1. Mg₃Fe₉O₁₆ in #122: ML-r2SCAN+U (remark: without LO-TO splitting) top zone-centre optical mode 674 cm-1
2. MgPd₂ in #62: ML-DFT (r2SCAN) (remark: without LO-TO splitting) top zone-centre optical mode 277 cm-1
3. Cu2CoF6 in Cc: ML-r2SCAN+U (remark: without LO-TO splitting) top zone-centre optical mode 545 cm-1
4. Zn2O2(SeO3) in P21/c: ML-DFT (r2SCAN) (remark: without LO-TO splitting) top zone-centre optical mode 931 cm-1
5. CuZnCr₄Se₈ in #216: ML-DFT (r2SCAN) (remark: without LO-TO splitting) top zone-centre optical mode 283 cm-1
6. Ca₃ZnCoO₆ in #9: ML-r2SCAN+U (remark: without LO-TO splitting) top zone-centre optical mode 637 cm-1
7. Mg₃WN₄ in #121: ML-DFT (r2SCAN) (remark: without LO-TO splitting) top zone-centre optical mode 864 cm-1
8. TlCrO₄ in #63: ML-r2SCAN+U (remark: without LO-TO splitting) top zone-centre optical mode 982 cm-1
9. K₂Ba₂Te₃ in #166: ML-r2SCAN+rVV10 (remark: without LO-TO splitting) top zone-centre optical mode 129 cm-1
10. NaAlCr₂O₈ in #12: ML-B3LYP (remark: without LO-TO splitting) top zone-centre optical mode 1070 cm-1
11. Zn₇Al₂₂O₄₀ in #5: ML-hybrid DFT (HSE06) (remark: without LO-TO splitting) top zone-centre optical mode 855 cm-1
12. Be₂Si₂As₃P in #87: ML-DFT (r2SCAN) (remark: without LO-TO splitting) top zone-centre optical mode 582 cm-1
13. Mg₂ScO₂(BO₃) in #55: ML-r2SCAN+U (remark: without LO-TO splitting) top zone-centre optical mode 1356 cm-1
14. BaFe2GeSe6 in P4/ncc: ML-HSEsol (remark: without LO-TO splitting) top zone-centre optical mode 330 cm-1
15. Cs₅V₃F₁₄ in #66: ML-r2SCAN+U (remark: without LO-TO splitting) top zone-centre optical mode 597 cm-1
16. VSiF₇ in #1: ML-r2SCAN+U (remark: without LO-TO splitting) top zone-centre optical mode 848 cm-1
17. MnNi in #129: ML-DFT (r2SCAN) (remark: without LO-TO splitting) top zone-centre optical mode 264 cm-1
18. MgGeTeO₆ in #163: ML-DFT (r2SCAN) (remark: without LO-TO splitting) top zone-centre optical mode 739 cm-1
19. SrAlTaO₅ in #14: ML-DFT (r2SCAN) (remark: without LO-TO splitting) top zone-centre optical mode 943 cm-1
20. Y₇AlBi₂B₂₁O₄₇ in #15: ML-DFT (r2SCAN) (remark: without LO-TO splitting) top zone-centre optical mode 1417 cm-1
21. Ba(ClO₃)₂·H₂O in #15: ML-DFT (r2SCAN) (remark: without LO-TO splitting) top zone-centre optical mode 3655 cm-1
22. Cd6TeSe5 in Pmm2: ML-r2SCAN+rVV10 (remark: without LO-TO splitting) top zone-centre optical mode 194 cm-1
23. Bi₂MgTiO₆ (bismuth magnesium titanate) in #14: ML-DFT (r2SCAN) (remark: without LO-TO splitting) top zone-centre optical mode 666 cm-1
24. VGa₂SnMoO₉ in #157: ML-r2SCAN+U (remark: without LO-TO splitting) top zone-centre optical mode 803 cm-1
25. Sr₂Mn₂O₅ in #55: ML-r2SCAN+U (remark: without LO-TO splitting) top zone-centre optical mode 675 cm-1
26. ZnCuNi in #71: ML-DFT (r2SCAN) (remark: without LO-TO splitting) top zone-centre optical mode 259 cm-1
27. Ba₂LaPaO₆ in #148: ML-DFT (r2SCAN) (remark: without LO-TO splitting) top zone-centre optical mode 700 cm-1
28. LiMgGaSe₄ in #4: ML-DFT (r2SCAN) (remark: without LO-TO splitting) top zone-centre optical mode 338 cm-1
29. Y₈CdSnSbAs₇ in #9: ML-DFT (r2SCAN) (remark: without LO-TO splitting) top zone-centre optical mode 217 cm-1
30. Ba2MnGe2O7 in P-421m: ML-r2SCAN+U (remark: without LO-TO splitting) top zone-centre optical mode 821 cm-1
31. Sr₂Sn₃S₈ in #12: ML-r2SCAN+rVV10 (remark: without LO-TO splitting) top zone-centre optical mode 341 cm-1
32. La3GaO6 in Cmc21: ML-DFT (r2SCAN) (remark: without LO-TO splitting) top zone-centre optical mode 630 cm-1